Estimates, from a fitted model

Columns: ML-estimated band gap [electron volts]; ML-estimated volume per atom [Å³ per atom]; ML-estimated Debye temperature [K]; ML-estimated linear thermal expansivity [10⁻⁶/K]; ML-estimated formation enthalpy [eV/atom]
lanthanum hafnium telluride (La2HfTe5): 0.30 29.9 205 15 -1.50
NaHo(PS3)2: 2.7 21.7 244 18 -1.08
Rb2NaLaCl6: 6.6 31.8 190 31 -2.44
indium aluminum antimonide (In0.95Al0.05Sb): 0.31 33.9 207 5.4 -0.15
SiGe0.9Sn0.1: 1.0 21.8 438 4.2 -0.02
Sr2.85Ba0.15SiO: 0.8 26.0 302 14 -1.48
Na2Zn(SeO3)2: 4.9 13.77 336 25 -1.49
Ca3O10STe2: 4.5 14.89 335 14 -2.30
cesium tin selenide (CsSnSe3): 1.8 34.7 127 26 -0.80
LaP2NO5: 6.4 13.01 444 9 -2.76
zinc manganese gallium selenide (Zn0.94Mn0.06Ga2Se4) (I-4): 2.5 24.0 255 9 -0.79
GaAs0.75P0.25O4: 5.4 13.35 350 9 -1.98
thallium vanadium oxide (Tl3.85V0.15O3): 1.6 21.3 122 20 -0.83
Ba3Al0.4Ga0.6S4Cl: 3.8 27.3 234 17 -2.19
GeHoKS4 (P2_12_12_1): 3.1 25.1 230 17 -1.46
K3Li0.1Na0.9Se8Sn3: 2.2 30.6 155 23 -0.87
Nd4O4S3: 2.6 18.61 323 11 -3.13
CuHAu3C6N6 (P312): 2.9 16.44 180 20 0.43
CsB3P2S10: 3.5 23.2 228 21 -0.62
H4Na2O6Ru: 2.1 10.72 337 26 -1.24
Na0.6K0.4PS2: 2.6 24.3 226 28 -0.76
ClOSc: 5.7 17.89 358 12 -3.34
magnesium cobalt gallium oxide (Mg0.9108Co0.0092Ga2O4): 5.1 10.17 624 7.3 -2.53
gallium telluride (Ga0.6Te0.4): 1.0 26.6 212 15 -0.35
SiC0.6Ge0.4: 1.6 13.79 720 3.8 -0.06
aluminum mercury oxide (Al2Hg3O6): 3.0 13.07 265 11 -1.80
In4O11P2Se4Sr12: 2.3 20.5 302 13 -2.39
Cl3CsGaI5: 2.0 39.8 103 37 -0.87
SbOs0.3SeBr0.7 (P2_1/c): 1.3 26.9 162 19 -0.38
cerium bismuth oxide (CeBiO3): 2.0 15.99 292 12 -2.63
manganese scandium molybdenum oxide (Mn0.94Sc0.06MoO4): 2.9 14.35 370 7.6 -2.10
Na1.96K0.04Te2O5 (C2/c): 3.9 15.90 265 24 -1.50